Estimates from a network trained on simulations for possibly hypothetical materials

At the ML-HSE06 with spin–orbit coupling level, the In$_{0.625}$Ga$_{0.375}$As–In$_{0.375}$Al$_{0.625}$As$_{0.75}$Sb$_{0.25}$ heterointerface grown on InP(001) (remark: this method failed a lab check) shows a conduction band step from In$_{0.625}$Ga$_{0.375}$As to In$_{0.375}$Al$_{0.625}$As$_{0.75}$Sb$_{0.25}$ of 0.82 eV.